## NaSbO$_{3}$/Y$_{0.5}$Bi$_{0.5}$Al$_{0.25}$Sc$_{0.75}$O$_{3}$ heterostructure (substrate: SrTiO$_{3}$(001))
an ML model of a dielectric-dependent hybrid with spin–orbit coupling results
remark: this method failed a lab check
hole barrier from the first layer into the second: -1.8 eV